Estimated by a model fitted to DFT

1. GaN (P6<sub>3</sub>mc), nickel hopping between interstitial positions, wurtzite, 1+ charge state: ML-predicted HSE06 hybrid DFT migration barrier 0.86 eV